amorphous HfO2–La3Zr interface, with 7 O/nm² at the interface / ML-r2SCAN (remark: a learned potential made the glass; this method failed a lab check) / effective work function 3.29 eV
Hf2LaPt9Si3 (P4mm, tetragonal) / ML-r2SCAN / plasma energy in r2SCAN 3.58 eV
Cd2Cs3O6Sb(131) surface (C2/m, monoclinic) / ML-r2SCAN / ionization energy 3.64 eV
BaTiO3/Ba0.5Sr0.5Zr0.75Sn0.25O3 heterojunction, pseudomorphic on Ba0.5Ca0.5TiO3(001) / an ML model of a dielectric-dependent hybrid + spin-orbit coupling (remark: this method failed a lab check) / electron barrier from the first layer into the second 2.06 eV
Ga2IrTb(101) surface (Immm, orthorhombic) / ML-r2SCAN / work function 3.33 eV
amorphous SiBON (31.2 at.% Si, 7.3 at.% B, 37.5 at.% O and 24 at.% N) / ML-r2SCAN with HSE06's shift (remark: a learned potential made the glass; this method failed a lab check) / estimated Tauc gap 5.28 eV
Au4Ca2In5Sn2Th2 (C2/m, monoclinic) / ML-r2SCAN / shear modulus 32.2 GPa
AsCuIn2S2(100) surface (I-4m2, tetragonal) / ML-PBEsol / work function 4.62 eV
Li3SI (R3) / ML-r2SCAN / static permittivity 7.4
Ga8Mg4Rh6Sr5 (R-3m, rhombohedral) / ML-r2SCAN / energy of formation -0.56 eV/atom
Mg13S6Se7 (P6_3, hexagonal) / ML-r2SCAN / static permittivity 7.5
amorphous SiO2–PtPb interface / ML-r2SCAN (remark: a learned potential made the glass) / unrelaxed work of separation 0.06 J/m²